Estimates, from a fitted model

For each compound: ML-estimated linear expansion coefficient [ppm/°C]; ML-estimated Debye characteristic temperature [K]; ML-estimated bulk modulus [gigapascals]; ML-estimated thermal conductivity [W/(m K)]; ML-estimated mean atomic volume [Å³]
LiAl2 | 21.2 482 59 70 17.39
Co$_{0.01}$Fe$_{1.99}$N$_{0.721}$C$_{0.159}$ | 17.2 450 179 5.0 9.88
RbSrBr$_{3}$ | 34.6 147 17.3 0.8 37.5
CrCoLa5O10 | 11.1 401 137 1.9 13.97
Ho$_{4}$Ti$_{3}$AlSnAu | 11.3 248 78 3.4 22.4
Sr$_{3}$Fe$_{2}$Ge$_{3}$O$_{12}$ | 7.8 480 119 4.1 13.06
Y$_{12}$Mo$_{2}$N$_{2}$O$_{27}$ | 9.5 464 133 2.0 13.39
Ti0.79Ga0.21 | 10.4 419 113 7.1 16.66
Hf$_{0.14}$Ta$_{0.86}$C$_{0.94}$ | 7.0 583 330 34 11.22
HfTaCSe | 8.6 345 179 17 15.39
Na$_{0.94}$Ti$_{0.4}$Ni$_{0.6}$O$_{2}$ | 11.8 543 121 3.6 10.65
KSm(SO$_{4}$)$_{2}$ | 18.7 360 52 1.9 13.35
Cs$_{2}$Ag$_{3}$I$_{5}$ | 35.5 97.1 12.7 0.19 39.2
InMo$_{2}$C | 8.4 381 191 26 14.36
FeHgTe$_{2}$ | 12.4 152 34.0 1.6 28.0
Ir$_{0.97}$Re$_{0.03}$ | 6.4 408 355 110 14.17
Na0.36Cu0.04NiO2 (R-3m) | 13.6 403 97 6.1 10.76
GdZn13 | 19.8 338 84 35 15.78
Mn$_{3}$Si$_{2}$ | 12.6 537 142 9 12.34
KCr(SiS$_{3}$)$_{2}$ | 15.2 287 30.5 1.3 22.1
LaCr$_{0.76}$Mg$_{0.24}$O$_{3}$ | 9.0 509 173 3.3 11.84
MoFe27Pt3 | 11.0 389 160 23 12.59
Ni0.9Co0.1 | 12.7 461 191 130 10.92
trigonal SrAgAlF$_{6}$ (P$\bar{3}$1c, trigonal) | 16.5 321 61 1.2 14.14